Surrogate-model predictions

1. monoclinic HfO2 (space group P21/c), complex of an interstitial C atom and a single Re atom replacing Hf at nearest-neighbour separation: ML-estimated HSE06 (remark: shallow levels aren't counted) +6/+5 level, VBM-referenced 1.59 eV